Crystal	Method	Remark	Elastic modulus (E) [GPa]
amorphous Si₀.₅₉Y₀.₂₅B₀.₁₆Ox	ML-r2SCAN+rVV10	a learned potential made the glass	70
amorphous In70Ge18N8W4 oxide	ML-r2SCAN+rVV10	a learned potential made the glass	97
amorphous Zr–Ti–S (30 at.% Zr, 26 at.% Ti and 44 at.% S)	ML-r2SCAN+rVV10	a learned potential made the glass	122
amorphous Ta75Mg25 oxide	ML-r2SCAN+rVV10	a learned potential made the glass	99